RT ML-estimated static dielectric constant ε_s of SnNbErS<sub>6</sub>: 10.5